Properties predicted by machine learning for materials that may not exist (not simulated directly).

PdCrO4 (I41md)
functional: ML-r2SCAN
bulk modulus B: 241 GPa

W2LaRaON5 (Cm)
functional: ML-r2SCAN
bulk modulus B: 131 GPa

Nb2Ba5O9Cl2 (P63/mmc)
functional: ML-r2SCAN
bulk modulus B: 55 GPa

Zn3Y4Mn (I4/mmm)
functional: ML-r2SCAN
bulk modulus B: 61 GPa